# Output of a DFT surrogate for known or invented materials

Bi63Cu37 amorphous alloy; ML-DFT-r2SCAN (remark: a learned potential made the glass); formation energy: 0.2 eV/atom